Compound & Symmetry & System & Functional & Formation energy [eV] \\
\hline
Ca$_{3}$TaMnAg$_{6}$Ru$_{2}$ & P4/mmm & neutral Mn vacancy, Mn-rich growth conditions & ML-r2SCAN & 0.92 \\